Estimates, from a fitted model

Columns: ML-estimated T_m [K]; ML-estimated volume per atom [Å³]; ML-estimated thermal conductivity λ [W/(m K)]
Tb2Ge9Rh3 1335, 17.86, 9.3
SrPtF6 815, 14.33, 1.12
Mn3.53Pt0.47 1598, 13.43, 12.1
SrClI 975, 32.1, 0.84
Mn2O5Rb4 1195, 18.28, 1.52
R-3c HoBiO3 1690, 15.00, 1.56
Rb3TlBr6 667, 38.5, 0.405
As2Fe3S2 1258, 14.37, 3.53
AgH 696, 11.25, 3.47
La5Sn3 1856, 33.4, 1.25
Mg5Ir2 1277, 18.13, 32.6
Cs2SeI6 714, 42.6, 0.416
FeGe2SbS2Cl5 579, 25.6, 0.99
La3Ti5Dy15O37 2365, 13.67, 1.73
Ba2TeO5 1823, 15.60, 1.73
Eu2S3 (I-43d, no. 220) 1848, 22.1, 1.93
Lu7Cs2 1205, 40.7, 5.5
CsY6TcW3O22 1818, 13.38, 2.36
Er3Sb2Se2 1877, 26.6, 5.3
AgSb(PSe3)2 775, 25.2, 1.20
In2AgS3I 1054, 26.7, 0.66
NaLi4F5 1054, 9.17, 6.8
SnCl4 290, 31.7, 1.25
Er26Ru8Zn9 1232, 23.2, 1.66
Li2Sm3H5ClO 1278, 13.12, 2.58
SbBr5 317, 36.6, 0.79
RbTbAs4O12 1294, 15.01, 2.61
CdHo2 1355, 27.2, 12.1
SiHg7Bi6Se12S6 877, 26.4, 0.358
Li3PtBr5 707, 24.2, 0.99
Cs0.2Rb1.8TeBr6 964, 35.2, 0.435
BeP2 1586, 16.01, 37.9